Machine-learning estimates, not calculations

At the surrogate r2SCAN level, O-site C with an adjacent O vacancy [-2] in bixbyite In2O3 shows an activation energy for migration of 2.47 eV.
According to ML-r2SCAN meta-GGA, vanadium interstitial migration in zinc blende ZnS (space group F-43m) (+1 charge state) has a migration barrier of 0.96 eV.